Estimated by a model fitted to DFT

| crystal | symmetry | case | theory | result |
|---|---|---|---|---|
| rutile GeO2 | P42/mnm | Ga on Ge's site next to interstitial Cl | estimated HSE06 | binding energy (positive if they attract) (Ga_Ge(0) + Cl_i(+2) → Ga_Ge–Cl_i(+2)) 1.06 eV |
| cubic yttrium sesquioxide | Ia3̄, No. 206 | Cl–Co complex (Cl_O–Coᵢ) | ML-predicted HSE06 | binding energy (positive if they attract) (Cl_O(+1) + Co_i(+1) → Cl_O–Co_i(+2)) -0.12 eV |
| wurtzite aluminium nitride | - | P–H complex (P_N–Hᵢ) | ML-predicted HSE06 | binding energy (positive if they attract) (P_N(0) + H_i(+1) → P_N–H_i(+1)) 0.6 eV |
| beta-gallium sesquioxide | - | In–C complex (In_Ga–Cᵢ) | estimated HSE06 | binding energy (positive if they attract) (In_Ga(0) + C_i(+1) → In_Ga–C_i(+1)) -0.07 eV |
| monoclinic hafnium(IV) oxide | - | Ba–O complex (Ba_Hf–Oᵢ) | ML-estimated HSE06 | binding energy (positive if they attract) (Ba_Hf(-2) + O_i(-2) → Ba_Hf–O_i(-4)) 0.04 eV |
| cobalt disilicide (CoSi₂) | Fm3̄m, No. 225 | diffusion of Si-site Ta via Si vacancies, fluorite-type | ML-predicted r2SCAN | migration barrier 2.13 eV |
| gallium monoarsenide (GaAs) | F4̄3m, No. 216 | diffusion of As-site Te via As vacancies, zinc-blende, q=+4 | ML-estimated r2SCAN | migration barrier 2.24 eV |
| ZrSiO4 | I41/amd | F on O's site next to interstitial F | estimated HSE06 | binding energy (positive if they attract) (F_O(+1) + F_i(+1) → F_O–F_i(+2)) 0.05 eV |